# Properties predicted by machine learning (not calculations)

We ran ML-r2SCAN on Pd₄Ca₁₅SeN₃ (No. 59) and found that its ΔEf with SOC is -0.75 eV/atom.
We ran ML-r2SCAN+rVV10 on In₄PbS₃ (No. 59) and found that its ΔEf with SOC is -0.47 eV/atom.
When AgCuZr₁₀Se₄ (No. 10) is calculated with ML-r2SCAN+rVV10, the ΔEf with SOC is -0.78 eV/atom.
We ran ML-r2SCAN on Be₂AgTl₃F₈ (No. 164) and found that its ΔEf with SOC is -2.48 eV/atom.
We ran ML-r2SCAN on La2Zn2Ga5Cu7Au3 (P422) and found that its ΔEf with SOC is -0.36 eV/atom.
We ran ML-r2SCAN+rVV10 on C₈H₉I₃O₂Np (No. 2) and found that its ΔEf with SOC is -0.39 eV/atom.
When Ta₃W₂Fe₄ (No. 164) is calculated with ML-r2SCAN, the ΔEf with SOC is 0.01 eV/atom.
We ran ML-r2SCAN on Au₃Pt₆Zn₂Sc₆La₂ (No. 127) and found that its ΔEf with SOC is -1.05 eV/atom.
When BiScErLa₃O₉ (No. 146) is calculated with ML-r2SCAN, the ΔEf with SOC is -3.27 eV/atom.
We ran ML-r2SCAN on HfAsP (P4/nmm) and found that its ΔEf with SOC is -0.90 eV/atom.
We ran ML-r2SCAN+rVV10 on K2PbSn2Se4 (C2/m) and found that its ΔEf with SOC is -0.82 eV/atom.
We ran ML-r2SCAN on Rh₆Zn₂Ir₃ (No. 2) and found that its ΔEf with SOC is -0.12 eV/atom.
We ran ML-r2SCAN on W4Cd3 (P6/mmm) and found that its ΔEf with SOC is 0.16 eV/atom.
We ran ML-r2SCAN+rVV10 on ordered Ca₀.₅Sr₀.₅Ta (No. 139) and found that its ΔEf with SOC is 0.16 eV/atom.
We ran ML-r2SCAN on AlV₅ (No. 65) and found that its ΔEf with SOC is -0.12 eV/atom.
We ran ML-r2SCAN+rVV10 on NaYS₂ (sodium yttrium sulfide) (No. 166) and found that its ΔEf with SOC is -2.18 eV/atom.